Values estimated by a neural network

ML-r²SCAN run on BeZnP2O7 (P2_1) finished: cv at 298 K = 0.665 J g⁻¹ K⁻¹
ML-r²SCAN run on GaCuOU (P4/nmm) finished: cv at 298 K = 0.240 J g⁻¹ K⁻¹
ML-r²SCAN run on VPd3 (I4/mmm) finished: cv at 298 K = 0.254 J g⁻¹ K⁻¹
ML-r²SCAN run on Ag2ZnSiS4 (P1) finished: cv at 298 K = 0.407 J g⁻¹ K⁻¹
ML-r²SCAN run on Sr7Ca8Sn7P2Rh2 (P-1) finished: cv at 298 K = 0.309 J g⁻¹ K⁻¹
ML-r2SCAN+U run on Cu2MnPaO6 (P1) finished: cv at 298 K = 0.397 J g⁻¹ K⁻¹
ML-r²SCAN run on BiCuSnBa4 (I-4m2) finished: cv at 298 K = 0.184 J g⁻¹ K⁻¹
ML-r²SCAN run on K5Rb5Zr4At13F13 (C2/m) finished: cv at 298 K = 0.243 J g⁻¹ K⁻¹